Estimates for ideal, clean interfaces

compound	theory	remark	work of separation per unit area [J/m²]
Pt2Ge(10-10)/V2AlC(0001)	ML-predicted r²SCAN+rVV10	-	4.94
Nb3Si2(100)/ScPt3(111)	ML-predicted r²SCAN+rVV10	-	4.02
BaS(100)/NaF(100)	ML-predicted r²SCAN+rVV10	-	0.39
ZrB12(111)/Ti3SiC2(0001)	ML-predicted r²SCAN+rVV10	-	8.18
NbIr(110)/Sn(101)	ML-predicted r²SCAN+rVV10	-	3.06
Ni3S2(01-12)/MgAg(110)	ML-predicted r²SCAN+rVV10	-	2.2
P63/mmc Mo2GaC(0001) on P63/mcm Zr5Ge3(0001)	ML-predicted r²SCAN+rVV10	-	4.42
P6/mmm YSi2(10-10) on Pnma Cr3C2(100)	ML-predicted r²SCAN+rVV10	-	3.82
Cu3Al(100)/In(101)	ML-predicted r²SCAN+rVV10	-	1.64
PrH2(111)/cubic HfO2(111)	ML-predicted r²SCAN+rVV10	this method failed a lab check: work of separation	1.22
VB2(10-11)/Fe3Al(100)	ML-predicted r²SCAN+rVV10	-	4.45
P63/mcm Sc5Si3(0001) on P63/mmc Pt2Si3(0001)	ML-predicted r²SCAN+rVV10	-	3.18
NiSi3P4(100)/KF(100)	ML-predicted r²SCAN+rVV10	-	0.22
Hf2Ge(101)/ZnGeP2(100)	ML-predicted r²SCAN+rVV10	this method failed a lab check: work of separation	2.28
NbB(111)/Ba2SnO4(001)	ML-predicted r²SCAN+rVV10	this method failed a lab check: work of separation	0.99
Ni3Sn4(20-1)/MnPd(110)	ML-predicted r²SCAN+rVV10	-	2.76
P-6m2 WC(10-10) on R-3m RbLuS2(0001)	ML-predicted r²SCAN+rVV10	this method failed a lab check: work of separation	0.49
Im-3m Mo(111) on Pmn21 Cu2MgSiSe4(010)	ML-predicted r²SCAN+rVV10	this method failed a lab check: work of separation	2.21
RhTe(10-10)/CaI2(0001)	ML-predicted r²SCAN+rVV10	this method failed a lab check: work of separation	0.22
BaPd(010)/RbHgF3(110)	ML-predicted r²SCAN+rVV10	this method failed a lab check: work of separation	2.9
SrS(100)/BeTe(100)	ML-predicted r²SCAN+rVV10	-	0.72
Pt3Si(110)/Sc2O2S(0001)	ML-predicted r²SCAN+rVV10	this method failed a lab check: work of separation	0.99
NdSe(100)/Tm(0001)	ML-predicted r²SCAN+rVV10	-	1.68
Ag(111)/Al(100)	ML-predicted r²SCAN+rVV10	-	2.04
CaAg(111)/TiB(001)	ML-predicted r²SCAN+rVV10	-	2.23
P4/mmm MnPd(110) on F-43m GaAs(111)B	ML-predicted r²SCAN+rVV10	this method failed a lab check: work of separation	2.08
CaI2(0001)/SrTiO3(110)	ML-predicted r²SCAN+rVV10	-	0.27
LaZn(100)/MoP(10-10)	ML-predicted r²SCAN+rVV10	-	3.42
P21212 Pd7Se4(010) on I4/mcm W5Si3(101)	ML-predicted r²SCAN+rVV10	-	3.17
MgCN2(11-20)/BaWO4(101)	ML-predicted r²SCAN+rVV10	-	0.81
TaSi2(10-10)/Ir(110)	ML-predicted r²SCAN+rVV10	-	5.73
F-43m InSb(110) on P212121 BeO2H2(001)	ML-predicted r²SCAN+rVV10	-	0.34